Surrogate-model predictions

With ML-estimated r2SCAN+rVV10, we obtain for tetragonal AgAlSe₂(103) with a cubic Pd(110) overlayer (remark: this method failed a lab check: work of separation) an interface separation energy of 2.49 J/m^2. Calculations on tetragonal Mn₃Ga(001) with a tetragonal WSi₂(110) overlayer with ML-estimated r2SCAN+rVV10 yield an interface separation energy of 3.75 J/m^2. With ML-estimated r2SCAN+rVV10, we obtain for hexagonal Nb₂AlC(0001) with a hexagonal Ti₃SiC₂(0001) overlayer an interface separation energy of 5.87 J/m^2. With ML-estimated r2SCAN+rVV10, we obtain for trigonal MgCl₂(0001) with a cubic Nb₃Pt(111) overlayer (remark: this method failed a lab check: work of separation) an interface separation energy of 0.44 J/m^2. With ML-estimated r2SCAN+rVV10, we obtain for orthorhombic Rb₂P₃(111) with a cubic BaZrO₃(110) overlayer an interface separation energy of 0.68 J/m^2. Calculations on cubic Mg₂Sn(110) with a tetragonal Mo₅Si₃(110) overlayer with ML-estimated r2SCAN+rVV10 (remark: this method failed a lab check: work of separation) yield an interface separation energy of 2.15 J/m^2. Calculations on Pm-3m TiRe(111) on I41/amd Sn(100) with ML-estimated r2SCAN+rVV10 yield an interface separation energy of 3.37 J/m^2. With ML-estimated r2SCAN+rVV10, we obtain for I4/m Ti5Se4(100) on I4/mmm NbGa3(101) an interface separation energy of 1.38 J/m^2. With ML-estimated r2SCAN+rVV10, we obtain for cubic Cu(111) with a trigonal Sc₂C(011̄1) overlayer an interface separation energy of 2.6 J/m^2. Calculations on F-43m AlSb(110) on I4/mmm Ba2ZrO4(001) with ML-estimated r2SCAN+rVV10 yield an interface separation energy of 0.67 J/m^2. With ML-estimated r2SCAN+rVV10, we obtain for tetragonal La₂BiO₂(101) with a hexagonal Ru(0001) overlayer an interface separation energy of 2.21 J/m^2. With ML-estimated r2SCAN+rVV10, we obtain for cubic YH₂(111) with a monoclinic Sr₂Ru₃O₁₀(100) overlayer an interface separation energy of 3.3 J/m^2.